# Neural-network predictions for known or invented materials (not simulated directly)

triclinic As4 Cr3 O14 (P-1, No. 2) by ML-r²SCAN+U → estimated logarithmic volume derivative of the minimum direct bandgap -1.81 eV
orthorhombic As3 B1 In2 O12 (Cmcm, No. 63) by ML-DFT (r2SCAN) → estimated logarithmic volume derivative of the minimum direct bandgap -7.71 eV
rhombohedral Al2 Ge1 O6 Zn1 (R-3, No. 148) by ML-DFT (r2SCAN) → estimated logarithmic volume derivative of the minimum direct bandgap -7.75 eV
orthorhombic Sc2 Se4 Sr1 (Fddd, No. 70) by ML-r²SCAN+rVV10 → estimated logarithmic volume derivative of the minimum direct bandgap 2.41 eV
Na2ZrGe2O7 (C2/c) by ML-DFT (r2SCAN) → estimated logarithmic volume derivative of the minimum direct bandgap -3.50 eV
HgC3NH4I2 (P-1) by ML-r²SCAN+rVV10 → estimated logarithmic volume derivative of the minimum direct bandgap 1.62 eV
S9H9F3 (P-1) by ML-r²SCAN+rVV10 → estimated logarithmic volume derivative of the minimum direct bandgap 1.04 eV
orthorhombic Be1 Mg4 O5 (Immm, No. 71) by ML-r²SCAN+U → estimated logarithmic volume derivative of the minimum direct bandgap -9.70 eV
cubic Bi4 La6 O12 Te3 (Fd-3m, No. 227) by ML-DFT (r2SCAN) → estimated logarithmic volume derivative of the minimum direct bandgap -0.24 eV
monoclinic Ag1 In1 Se3 Zn1 (Cm, No. 8) by ML-r²SCAN+rVV10 → estimated logarithmic volume derivative of the minimum direct bandgap -2.20 eV
tetragonal Be1 Fe4 Si1 Ti1 W1 (I4_1md, No. 109) by ML-DFT (r2SCAN) → estimated logarithmic volume derivative of the minimum direct bandgap -0.26 eV
monoclinic Ag2 Ga2 O3 Se1 (C2, No. 5) by ML-r²SCAN+rVV10 → estimated logarithmic volume derivative of the minimum direct bandgap -1.41 eV
Ca2Pd3O8 (C2/m) by ML-r²SCAN+U → estimated logarithmic volume derivative of the minimum direct bandgap -1.22 eV
tetragonal B1 Nb1 O4 (I-4, No. 82) by ML-DFT (r2SCAN) → estimated logarithmic volume derivative of the minimum direct bandgap -1.42 eV